* P4/mmm CoPt(101) on P-3m1 TiSe2(0001): ML-r²SCAN+rVV10 work function of CoPt minus that of TiSe₂ -0.41 eV
* Ta(110) (Im-3m)/V₂AlC(0001) (P6₃/mmc) interface: ML-r²SCAN+rVV10 work function of Ta minus that of V₂AlC 0.13 eV
* Pt(100) (Fm-3m)/Nb₅B₆(010) (Cmmm) interface: ML-r²SCAN+rVV10 work function of Pt minus that of Nb₅B₆ 1.69 eV
* TiSi₂(010) (Fddd)/SrAg₅(11-21) (P6/mmm) interface: ML-r²SCAN+rVV10 work function of TiSi₂ minus that of SrAg₅ 0.84 eV
* DyH₂(111) (Fm-3m)/TaSi₂(10-10) (P6₄22) interface: ML-r²SCAN+rVV10 work function of DyH₂ minus that of TaSi₂ -1.08 eV
* P6/mmm CoSn(10-10) on Fm-3m Ir(100): ML-r²SCAN+rVV10 work function of CoSn minus that of Ir -1.36 eV
* TiSi₂(001) (Fddd)/Zr₃Al₃C₅(0001) (P6₃/mmc) interface: ML-r²SCAN+rVV10 work function of TiSi₂ minus that of Zr₃Al₃C₅ 0.71 eV
* LaZn(100) (Pm-3m)/TaC(100) (Fm-3m) interface: ML-r²SCAN+rVV10 work function of LaZn minus that of TaC 0.15 eV
* Pd₁₃Te₃(100) (Fd-3m)/Ca(111) (Fm-3m) interface: ML-r²SCAN+rVV10 work function of Pd₁₃Te₃ minus that of Ca 1.69 eV
* Zr₉S₂(110) (I4₁/amd)/CoSi₂(110) (Fm-3m) interface: ML-r²SCAN+rVV10 work function of Zr₉S₂ minus that of CoSi₂ -1.54 eV
* V₆C₅(0001) (P3₁12)/PtTe(0001) (R-3m) interface: ML-r²SCAN+rVV10 work function of V₆C₅ minus that of PtTe 0.46 eV
* P63/mmc Pt2Si3(0001) on Fm-3m ScS(100): ML-r²SCAN+rVV10 work function of Pt₂Si₃ minus that of ScS 1.71 eV
* Pm-3m TmMg(110) on Pm-3m YbIn(110): ML-r²SCAN+rVV10 work function of TmMg minus that of YbIn 0.16 eV
* Cu₃Sn(100) (Pmmn)/VB(010) (Cmcm) interface: ML-r²SCAN+rVV10 work function of Cu₃Sn minus that of VB 0.78 eV
* Y₂C(10-14) (R-3m)/HfSiS(001) (P4/nmm) interface: ML-r²SCAN+rVV10 work function of Y₂C minus that of HfSiS -1.86 eV
* LaS(100) (Fm-3m)/VIr₃(100) (Pm-3m) interface: ML-r²SCAN+rVV10 work function of LaS minus that of VIr₃ -3.17 eV
* I41/amd Sn(100) on Pnnm CrIn4(100): ML-r²SCAN+rVV10 work function of Sn minus that of CrIn₄ -0.03 eV
* Ni(100) (Fm-3m)/Y₂BiO₂(001) (I4/mmm) interface, fit 2: ML-r²SCAN+rVV10 work function of Ni minus that of Y₂BiO₂ 0.71 eV
* Zr(0001) (P6₃/mmc)/Nb₂B(101) (I4/mcm) interface: ML-r²SCAN+rVV10 work function of Zr minus that of Nb₂B 0.74 eV
* Fm-3m Co2MnGe(111) on C2/m Ti8Se3(20-1): ML-r²SCAN+rVV10 work function of Co₂MnGe minus that of Ti₈Se₃ 0.47 eV
* MoSi₂(110) (I4/mmm)/TiN(100) (Fm-3m) interface: ML-r²SCAN+rVV10 work function of MoSi₂ minus that of TiN 1.37 eV
* Cu₃Sn(001) (Pmmn)/TbTe(100) (Fm-3m) interface: ML-r²SCAN+rVV10 work function of Cu₃Sn minus that of TbTe 1.36 eV
* Cu₂GeTe₃(010) (Imm2)/NbIr(110) (P4/mmm) interface: ML-r²SCAN+rVV10 work function of Cu₂GeTe₃ minus that of NbIr 0.04 eV
* CoAl(111) (Pm-3m)/Zr(0001) (P6₃/mmc) interface, fit 4: ML-r²SCAN+rVV10 work function of CoAl minus that of Zr 0.14 eV